Estimates, from a fitted model

Each compound, then its ML-estimated hardness H [GPa]
Ce3SbO7: 9.2
WSi: 12.4
BaAgAuSnS<sub>4</sub>: 1.62
LiV<sub>2</sub>: 2.23
BiS<sub>0.2</sub>Te<sub>0.8</sub>: 0.79
La<sub>0.05</sub>Sc<sub>1.95</sub>C<sub>3</sub>: 13.5
Dy0.21Y0.79Al2: 4.89
Hf<sub>5</sub>Si<sub>3</sub>: 12.0
LiGa3Sb4O15: 10.6
Ti1.83Na1.17: 1.05
Si2AgRh2: 7.5
Ti<sub>0.82</sub>Ta<sub>0.1</sub>Al<sub>0.54</sub>Pt<sub>0.54</sub>: 8.6
Ir<sub>2</sub>O: 7.6
BaCuCl<sub>4</sub>: 1.06
TaLiN<sub>2</sub>: 10.3
Cu2Pt(AsS3)2: 1.96
HfMoTaTiVC<sub>5</sub>: 26.8
P<sub>2</sub>S<sub>3</sub>: 0.53
Zn<sub>11</sub>Pb<sub>2</sub> (Pm-3, No. 200): 2.07
ZrTe<sub>1.8</sub>O<sub>0.2</sub>: 1.66
LaCo12Ni6 (R-3m): 5.1
Ba<sub>2</sub>Zr<sub>6</sub>Cr<sub>12</sub>Co<sub>4</sub>Ge<sub>19</sub>: 6.7
LiGeIn: 3.55
Fe<sub>5</sub>SbB<sub>2</sub>: 9.0